Task: estimate the ML-DFT (r2SCAN) result for Ba4Ta5I2O12 [Amm2].
Answer: cell volume per atom 16.8 Å³ per atom

Task: estimate the ML-r2SCAN+rVV10 result for As2SbSe [R-3m].
Answer: cell volume per atom 24.3 Å³ per atom